Predictions of a model fitted to DFT for real and hypothetical materials.

With ML-HSE06, we obtain for tetragonal MgZnS2 [P-4m2] an electronic polarisability of 10.7 Å³ per formula unit.
With ML-HSE06, we obtain for cubic MoGeF6 [Fm-3m] an electronic polarisability of 10.9 Å³ per formula unit.
With ML-r²SCAN, we obtain for monoclinic SrV2O6 (strontium metavanadate) [P2_1/c] an electronic polarisability of 15.4 Å³ per formula unit.
With ML-r2SCAN+U and HSE06, we obtain for monoclinic Sr2TaMoO6 [C2/m] an electronic polarisability of 18.0 Å³ per formula unit.
Calculations on tetragonal Sr4CaV6Co2O20 [I4mm] with ML-HSE06 yield an electronic polarisability of 48.8 Å³ per formula unit.
With ML-HSE06, we obtain for K2NaGaF6 [Fm-3m] an electronic polarisability of 8.0 Å³ per formula unit.
Calculations on orthorhombic TbGdO3 [Pnma] with ML-r²SCAN yield an electronic polarisability of 8.9 Å³ per formula unit.
Calculations on monoclinic Mg2Ge2As3P [C2] with ML-r2SCAN and r2SCAN+rVV10 yield an electronic polarisability of 33.0 Å³ per formula unit.
With ML-r2SCAN+U and HSE06, we obtain for rhombohedral PbTi(BO3)2 [R-3] an electronic polarisability of 14.3 Å³ per formula unit.
Calculations on triclinic GeSe3S [P-1] with ML-HSE06 yield an electronic polarisability of 20.1 Å³ per formula unit.
Calculations on tetragonal Tl2U2SiO8F2 [I4_1/amd] with ML-HSE06 yield an electronic polarisability of 27.8 Å³ per formula unit.
With ML-r2SCAN and r2SCAN+rVV10, we obtain for Sr2Hf3S8 [C2/m] an electronic polarisability of 48.9 Å³ per formula unit.
With ML-r2SCAN+U and HSE06, we obtain for Fe2MoO6 [P42/mnm] an electronic polarisability of 15.7 Å³ per formula unit.
With ML-r2SCAN and r2SCAN+rVV10, we obtain for monoclinic NiGeS3 [C2/m] an electronic polarisability of 16.2 Å³ per formula unit.
Calculations on tetragonal platinum(II) sulfide with ML-r2SCAN and r2SCAN+rVV10 yield an electronic polarisability of 7.6 Å³ per formula unit.
With ML-r²SCAN, we obtain for triclinic Sr2Sc2(Tl2O5)(TlO3)2 [P-1] an electronic polarisability of 39.1 Å³ per formula unit.